# Output of a DFT surrogate for real and hypothetical materials (not first-principles results)

* Y2CaSi3O10 (space group No. 2): ML-GW (G0W0@r2SCAN) estimated electronic band gap 8.1 eV